ML estimates for materials that may not exist:

Calculations on Sm4Ni3B12RhN4 in Pmmm, #47 with ML-r²SCAN yield an electrical resistivity at 300 K of 47 μΩ cm.